Rough figures, taken from calculations and perturbed at random

Crystal; Symmetry; System; Theory; Association energy for (C_O-Mg_Hf)′ formed from C_O^{•} + Mg_Hf′′ (positive if bound) [eV]
o-HfO2; Pca2_1; Mg_Hf–C_O pair; approximate HSE06; 0.92